C2H18MgN2O12S2 (space group P-1) by ML-r2SCAN+rVV10 -> estimated min. direct gap 6.30 eV